Neural-network predictions for materials that may not exist (not first-principles results).

[ML-HSE06 hybrid DFT] As2Ca6PS in No. 14: predicted band gap = 0.0 eV
[ML-DD-RSH-CAM] AlF3 in No. 167, O replacing F (O_F) (remark: further charges may be stable): transition level above valence band (0/-1) = 8.0 eV
[ML-r2SCAN+rVV10] (10-13)-oriented Bi4GeS7 surface in No. 164: surface energy = 0.4 J/m²
[ML-r2SCAN with hybrid band edges] amorphous Ge0.9Mg0.1O1 on InGaAs2 (remark: a learned potential made the glass; this method failed a lab check): electron barrier = 1.7 eV
[ML-r2SCAN meta-GGA] LaYGe2O7 in Imma: energy of formation = -2.8 eV per atom
[ML-r2SCAN+D3] non-crystalline germanium-tellurium-selenium (9 at.% Ge, 11 at.% Te and 80 at.% Se) (remark: a learned potential made the glass): formation energy = 0.0 eV/atom
[ML-r2SCAN+rVV10 with HSE06 band edges] P-3m1 ZrTe2(0001) on P4/nmm SmSF(001) (remark: this method failed a lab check; 4f levels left out): electron barrier = 0.4 eV
[ML-r2SCAN and HSE06] ordered Cs1.5Rb1.5B7O12 in No. 123: electronic permittivity = 2.3